Machine-learning estimates, not calculations

Within ML-HSE06 hybrid DFT, Ti(Hf)-I(O) in hafnon (HfSiO4) is found to have a pairing energy for I(O)[+3] + Ti(Hf)[0] -> (I(O)–Ti(Hf))[+3] (positive = bound) of 0.94 eV.

In(Si)-Ge(Si) in β-Si3N4 was studied in estimated HSE06 hybrid DFT, where its pairing energy for Fermi energy at mid-gap (positive = bound) equals -0.09 eV.

Within estimated HSE06 hybrid DFT, Ni(i)-Ge(Ga) in beta-Ga2O3 [C2/m] is found to have a pairing energy for Ge(Ga)[+1] + Ni(i)[+1] -> (Ge(Ga)–Ni(i))[+2] (positive = bound) of -0.48 eV.

Within estimated r2SCAN meta-GGA, B(i) migration in wurtzite GaN (charge state -1) is found to have a migration barrier of 1.71 eV.

Within surrogate r2SCAN meta-GGA, Ru migration by the interstitial mechanism in HfO2 [P21/c] (monoclinic, charge 0) is found to have a migration barrier of 2.64 eV.

Ta(Hf)-Be(Zr) in ordered Hf0.5Zr0.5O2 [Pc] (ordered mixed crystal) was studied in surrogate HSE06 hybrid DFT, where its pairing energy for Be(Zr)[+1] + Ta(Hf)[+1] -> (Be(Zr)–Ta(Hf))[+2] (positive = bound) equals 0.26 eV.

N on O's site next to a vacancy of Si in alpha-quartz SiO2 [P3221] was studied in ML-estimated HSE06 hybrid DFT, where its pairing energy for N(O)[0] + V(Si)[0] -> (N(O)–V(Si))[0] (positive = bound) equals 3.3 eV.

Within ML-HSE06 hybrid DFT, C(i) migration in rhombohedral YOF (charge state 0) is found to have a migration barrier of 2.2 eV.

Within surrogate HSE06 hybrid DFT, V(La)-Cd(La) in rhombohedral perovskite LaAlO3 is found to have a pairing energy for Cd(La)[+1] + V(La)[0] -> (Cd(La)–V(La))[+1] (positive = bound) of 0.91 eV.

Na on C's site next to Si on C's site in C [Fd-3m] was studied in ML-predicted HSE06 hybrid DFT, where its pairing energy for Na(C)[0] + Si(C)[0] -> (Na(C)–Si(C))[0] (positive = bound) equals 2.03 eV.

N(O)-Mg(Be) in wurtzite BeO was studied in estimated HSE06 hybrid DFT (remark: shallow levels aren't counted), where its transition level ε(0/+1) measured from the VBM equals 1.61 eV.

Zn(C)-Ge(Si) in 4H-SiC was studied in ML-predicted HSE06 hybrid DFT, where its pairing energy for Ge(Si)[0] + Zn(C)[-2] -> (Ge(Si)–Zn(C))[-2] (positive = bound) equals -0.05 eV.

N(i)-H(i) in romarchite (SnO) was studied in ML-estimated HSE06 hybrid DFT, where its pairing energy for Fermi energy at the valence band edge (positive = bound) equals 0.59 eV.

Mn(i)-C(Sc) in cubic Sc2O3 was studied in ML-HSE06 hybrid DFT (remark: shallow levels aren't counted), where its acceptor ionization energy (-1/0) equals 4.31 eV.

V(Al)-La(Al) in zinc-blende AlAs was studied in ML-predicted HSE06 hybrid DFT, where its pairing energy for La(Al)[0] + V(Al)[-2] -> (La(Al)–V(Al))[-2] (positive = bound) equals 0.57 eV.

Within ML-predicted HSE06 hybrid DFT, a vacancy of Cd next to interstitial C in zinc-blende CdTe [F-43m] (remark: shallow levels aren't counted) is found to have a transition level ε(0/+2) measured from the VBM of 0.24 eV.

Within surrogate r2SCAN meta-GGA, W migration by the interstitial mechanism in InP [F-43m] (zinc-blende, charge +6) is found to have a migration barrier of 2.75 eV.

Ti(i) migration in tetragonal ZrO2 (charge state +4) was studied in ML-predicted HSE06 hybrid DFT, where its migration barrier equals 2.45 eV.

Be(i)-C(Si) in zinc-blende Si0.5Ge0.5 (ordered mixed crystal) was studied in surrogate HSE06 hybrid DFT (remark: shallow levels aren't counted), where its transition level ε(+1/+2) measured from the VBM equals 0.05 eV.

Sn on Ga's site next to interstitial Ni in zinc-blende GaAs [F-43m] was studied in estimated HSE06 hybrid DFT, where its pairing energy for Sn(Ga)[+1] + Ni(i)[0] -> (Sn(Ga)–Ni(i))[+1] (positive = bound) equals 0.04 eV.

Within surrogate r2SCAN meta-GGA, Mn(i) migration in diamond-cubic Ge (charge state +1) is found to have a migration barrier of 0.34 eV.

As migration by the interstitial mechanism in CaF2 [Fm-3m] (fluorite-type, charge +5) was studied in surrogate r2SCAN meta-GGA, where its migration barrier equals 2.65 eV.

Ti(Al)-Sn(Al) in alpha-Al2O3 was studied in ML-estimated HSE06 hybrid DFT (remark: shallow levels aren't counted), where its transition level ε(+1/+2) measured from the VBM equals 3.58 eV.

Within ML-estimated HSE06 hybrid DFT, a defect pair of Mn substituting for Y and Ca substituting for Y in bixbyite yttrium oxide is found to have a pairing energy for Ca(Y)[-1] + Mn(Y)[0] -> (Ca(Y)–Mn(Y))[-1] (positive = bound) of 0.24 eV.